Surrogate-model predictions

[estimated r2SCAN+rVV10] MnTiO3(10-14) [R-3] covered by ZrMo2(110) [Fd-3m] (remark: this method failed a lab check: work of separation): work of separation = 2.94 J m⁻²
[estimated r2SCAN+rVV10] Tm2O2S(01-11) [P-3m1] covered by MnAs(10-10) [P63/mmc] (remark: this method failed a lab check: work of separation): work of separation = 0.91 J m⁻²
[estimated r2SCAN+rVV10] LiGa(110) [Fd-3m] covered by Y2BiO2(103) [I4/mmm]: work of separation = 1.01 J m⁻²
[estimated r2SCAN+rVV10] Mo2C(101) [Pbcn] covered by Ti2AlN(0001) [P63/mmc]: work of separation = 4.81 J m⁻²
[estimated r2SCAN+rVV10] TiS2(0001) [P-3m1] covered by Ni3Sn4(20-1) [C2/m] (remark: this method failed a lab check: work of separation): work of separation = 0.97 J m⁻²
[estimated r2SCAN+rVV10] GaGeTe(0001) [R-3m] covered by Th3N4(0001) [R-3m]: work of separation = 0.59 J m⁻²
[estimated r2SCAN+rVV10] PdSi(101) [Pnma] covered by Ru5Si3(010) [Pbam]: work of separation = 3.33 J m⁻²
[estimated r2SCAN+rVV10] Cs2P3(111) [Fmmm] covered by Sr4As2O(110) [I4/mmm]: work of separation = 0.47 J m⁻²
[estimated r2SCAN+rVV10] R-3m Bi(0001) on Pm-3m NbIr3(110): work of separation = 2.97 J m⁻²
[estimated r2SCAN+rVV10] Ta(110) [Im-3m] covered by Zr5Te6(11-20) [P-3m1]: work of separation = 2.82 J m⁻²
[estimated r2SCAN+rVV10] ZnTe(110) [F-43m] covered by Pt2Ge3(100) [Pnma] (remark: this method failed a lab check: work of separation): work of separation = 1.24 J m⁻²
[estimated r2SCAN+rVV10] Ba2PdF6(100) [Cmce] covered by CaTe(100) [Fm-3m]: work of separation = 1.2 J m⁻²
[estimated r2SCAN+rVV10] Ti5Se4(110) [I4/m] covered by Pt2Te3(0001) [R-3m]: work of separation = 0.56 J m⁻²
[estimated r2SCAN+rVV10] Pnma YFeO3(100) on Pnma GdAlO3(100): work of separation = 3.66 J m⁻²
[estimated r2SCAN+rVV10] RbHoO2(0001) [R-3m] covered by 6H SiC(0001)B: work of separation = 0.8 J m⁻²
[estimated r2SCAN+rVV10] MgPd(110) [Pm-3m] covered by ZrRu(100) [Pm-3m]: work of separation = 3.08 J m⁻²
[estimated r2SCAN+rVV10] TaB(001) [Cmcm] covered by TiRe(100) [Pm-3m]: work of separation = 6.33 J m⁻²
[estimated r2SCAN+rVV10] CaZn2As2(0001) [P-3m1] covered by CoGa(110) [Pm-3m] (remark: this method failed a lab check: work of separation): work of separation = 1.4 J m⁻²
[estimated r2SCAN+rVV10] Immm V3B4(001) on Fd-3m MgRh2O4(100) (remark: this method failed a lab check: work of separation): work of separation = 4.85 J m⁻²
[estimated r2SCAN+rVV10] GaSe(0001) [P63/mmc] covered by Zn(0001) [P63/mmc] (remark: this method failed a lab check: work of separation): work of separation = 0.4 J m⁻²
[estimated r2SCAN+rVV10] I4/mcm Ta5Si3(110) on Pm-3m PdCu3(110): work of separation = 4.59 J m⁻²
[estimated r2SCAN+rVV10] Fm-3m CoSi2(110) on I-42d CuBS2(101) (remark: this method failed a lab check: work of separation): work of separation = 1.86 J m⁻²
[estimated r2SCAN+rVV10] BiFeO3(11-20) [R3c] covered by Pd3B(001) [Pnma] (remark: this method failed a lab check: work of separation): work of separation = 2.04 J m⁻²
[estimated r2SCAN+rVV10] TaN(10-10) [P-6m2] covered by LiPb(11-20) [R-3m]: work of separation = 1.22 J m⁻²